Machine-learning estimates, not calculations

Q: What does ML-estimated r²SCAN+rVV10 give for Al-ended V2AlC(0001) covered by Mo(110) (remark: this method has passed no lab check, and failed one on pairs that react)?
A: The interfacial cleavage energy is 4.54 J/m2.

Task: estimate the ML-estimated r²SCAN+rVV10 result for Pb(111) on TiAl-ended Ti3AlC(111) (antiperovskite structure) (remark: this method has passed no lab check, and failed one on pairs that react).
Answer: interfacial cleavage energy 2.15 J/m2

Task: estimate the ML-estimated r²SCAN+rVV10 result for Mg(0001) on PbWO4(101) (scheelite structure) (remark: this method failed a lab check: a work of adhesion's change between two substrates).
Answer: interfacial cleavage energy 0.55 J/m2

Task: estimate the ML-estimated r²SCAN+rVV10 result for a film of TiSi2(001) (Fddd) on antifluorite K2Te(111) (remark: this method failed a lab check: work of separation).
Answer: work of separation (WoS) 0.38 J/m2

Q: What does ML-estimated r²SCAN+rVV10 give for a film of α-Ti3AlC2(0001) on trigonal TiS2(0001) (remark: this method failed a lab check: work of separation)?
A: The work of separation (WoS) is 3.56 J/m2.

Q: What does ML-estimated r²SCAN+rVV10 give for a film of B2 TiRe(100) on λ-NdBO3(101) (remark: this method failed a lab check: work of separation)?
A: The work of separation (WoS) is 1.49 J/m2.

Q: What does ML-estimated r²SCAN+rVV10 give for a film of bcc Mo(111) on hexagonal TlInS2(0001) (remark: this method failed a lab check: work of separation)?
A: The work of separation (WoS) is 1.32 J/m2.

Task: estimate the ML-estimated r²SCAN+rVV10 result for a film of CsCl-type NdCd(111) on cubic HfO2(111) (remark: this method failed a lab check: work of separation).
Answer: work of separation (WoS) 1.27 J/m2

Q: What does ML-estimated r²SCAN+rVV10 give for Fm-3m KI(100) on Fm-3m SrO(100)?
A: The work of separation (WoS) is 0.29 J/m2.

Q: What does ML-estimated r²SCAN+rVV10 give for PbF2(111) covered by CoAl(110) (remark: this method failed a lab check: a work of adhesion's change between two substrates)?
A: The interfacial cleavage energy is 1.06 J/m2.

Q: What does ML-estimated r²SCAN+rVV10 give for a film of monoclinic LaTaO4(001) on tetragonal CuInS2(110)?
A: The work of separation (WoS) is 0.9 J/m2.

Task: estimate the ML-estimated r²SCAN+rVV10 result for a film of hexagonal Ru(10-10) on fcc Cu(110).
Answer: work of separation (WoS) 3.79 J/m2